Values estimated by a neural network for real and hypothetical materials (not calculations):

With ML-r2SCAN meta-GGA, we obtain for K₂Ba₂CaAgBi₃ [R3m] a r2SCAN electronic dielectric constant of 9.
With ML-RPBE, we obtain for a Co₄Ag(121) slab [I4/m] a RPBE adsorption energy of OH of -0.1 eV.